None of the values below was calculated or measured; each is a machine-learned estimate of what the named method would yield. Some random noise has been added.

Method: surrogate HSE06; property: pair dissociation energy (energy needed to split the neutral pair into isolated neutral defects); structure: an extra vanadium atom between lattice sites with S on the F sublattice as its nearest neighbour in fluorite CaF2; value: 6.28 eV.
The defect binding energy (pair and separate parts all uncharged, positive means bound) that surrogate HSE06 assigns to the first-neighbour pair formed by one B atom in place of a host In atom and one Se atom in place of a host O atom in bixbyite In2O3 is 0.8 eV.
Modelling a vacancy on the O sublattice with a single C interstitial as its nearest neighbour in anatase TiO2 (remark: all defects neutral) with surrogate HSE06, one finds that the pair binding energy is 2.4 eV.
Property: neutral binding energy (referenced to the two isolated neutral defects, positive if pairing is favoured); system: the nearest-neighbour configuration of interstitial Zr and the P-on-Te substitution in CdTe; surrogate HSE06 value: about 2.3 eV.
In this work, the neutral-state binding energy for a complex of the Cu interstitial and La on the Al sublattice at nearest-neighbour separation in α-Al2O3 at the surrogate HSE06 level is 0.9 eV.
Using surrogate HSE06, we find that the pair binding energy (energy of the isolated neutral defects minus that of the neutral pair) for the Cl interstitial in the first coordination shell of the P-on-Te substitution in CdTe (F-43m) is 0.9 eV.
For O at a site normally held by N with the Zr interstitial as its nearest neighbour in β-Si3N4, the surrogate HSE06 binding energy (drop in energy from two distant neutral defects to one neutral pair) is 0.51 eV.
For reference, the surrogate HSE06 interstitial-to-cluster binding energy for silicon containing one Li atom in an interstitial position attached to a monovacancy with three Bi substituted in its first shell (remark: all defects neutral) is 1.08 eV.
